formula & symmetry & case & functional & remark & result \\
\hline
MgIn2Te3S & P1 & - & ML-r²SCAN and r²SCAN+rVV10 & - & high-frequency dielectric constant ε$_{∞}$ 7.00 \\
rhombohedral Sr$_{7}$HfB$_{6}$O$_{18}$ & R$\bar{3}$ & Ce atom occupying a Hf lattice site & ML-hybrid DFT (HSE06) & further charges may be stable & ε(0/-) − E$_{v}$ 3.66 eV \\
(1 1 0) orthorhombic InMg$_{2}$ surface & Ibam & - & an ML model of the study of adsorption in HSE06+D4 (starting from r²SCAN's structures) & - & adsorption energy ΔE_Cl calculated with HSE06+D4 -1.97 eV \\
cubic ZrTa$_{7}$Si$_{7}$BiRh$_{8}$ & F$\bar{4}$3m & - & ML-DFT (r2SCAN) & - & high-frequency dielectric constant ε$_{∞}$ 18.1 \\